Rough figures, taken from calculations and perturbed at random.

Q: What is the approximate DFT-r2SCAN shift in band alignment of GaAs with respect to germanium for Se in place of Ge at the interface of GaAs on Ge(001) (1.55×10¹⁴ per cm²)? A: 0.4 eV.
Within the approximate DFT-r2SCAN approximation, the interfacial segregation energy (Ge bulk reference) for substitutional Sn on the Ge site at the GaAs/Ge(110) interface (at a coverage of 0.73 × 10¹⁴ atoms cm⁻²) takes the value about -0.14 eV.
The approximate DFT-r2SCAN number for the unrelaxed work of separation of the Pb3Al/amorphous HfO2 interface (remark: a learned potential made the glass) is 1.00 J m⁻².
Based on approximate HSE06 with spin–orbit coupling, the valence band offset of the first layer with respect to the second layer for the junction between Zn0.4375Mg0.5625Se0.3125Te0.6875 and InAs0.25P0.4375Sb0.3125 on GaSb(110) is estimated at about -0.88 eV.
The entry for 1L-HfS2/1L-PdSe2 records the approximate r2SCAN+rVV10 with HSE06 band edges conduction band offset of the top layer with respect to the bottom layer as -0.96 eV.
